Estimates, from a fitted model

# ML-estimated band gap [eV]; ML-estimated hardness H [GPa]; ML-estimated heat conductivity [W/m·K]
Rb₃GaAs₂ 1.1 1.38 0.96
AgP2Al3Se2 (space group P-4m2) 2.2 3.74 2.47
HfSnTe₄ 0.40 1.57 0.98
SbBr 1.1 0.70 1.03
In₀.₅P₀.₅Ga₀.₆₇As₀.₃₃ (space group Cc, monoclinic) 1.2 4.99 2.74
AgInGeS4 2.6 2.62 0.91
PbS₀.₉₈O₀.₀₂ 0.43 0.66 2.02
KGdSiS4 3.7 2.30 1.29